Surrogate-model predictions

- wurtzite GaN, first-neighbour pair formed by a single Nb atom replacing Ga and O substituting for N: estimated HSE06 (remark: shallow levels aren't counted) energy of the +3/+2 transition above the valence band top 1.29 eV
- 2H-WS2 (P63/mmc), B on W's site next to interstitial H: ML-HSE06 (remark: shallow levels aren't counted) transition level above valence band (-1/-2) 0.67 eV
- ceria (CeO2), interstitial F atom as a nearest neighbour of Mg occupying one Ce site: ML-HSE06 (remark: shallow levels aren't counted) E(-1/-3) − E_VBM 1.61 eV
- monoclinic ZrO2, S on O's site next to Si on O's site: ML-HSE06 (remark: shallow levels aren't counted) thermodynamic charge transition level (+6/+4) from the valence band 2.42 eV
- HfZrO4 (Pc), complex of Ag at a Hf site and substitutional La on the Hf sublattice, an ordered alloy: ML-estimated HSE06 (remark: shallow levels aren't counted) location of ε(+1/0) above the valence band edge 0.6 eV
- α-quartz SiO2, one S atom in place of a host O atom paired with the Zn-on-Si substitution at nearest-neighbour distance: surrogate HSE06 (remark: shallow levels aren't counted) 0/-1 thermodynamic level (from VBM) 3.44 eV
- wurtzite AlN (P63mc), As substituting for N with substitutional Y on the Al site as its nearest neighbour: surrogate HSE06 (remark: shallow levels aren't counted) ε(+3/+2) − E_V 0.63 eV
- zinc-blende AlAs, first-neighbour pair formed by Nb substituting for Al and a single P atom replacing As: surrogate HSE06 (remark: shallow levels aren't counted) thermodynamic charge transition level (0/-1) from the valence band 2.08 eV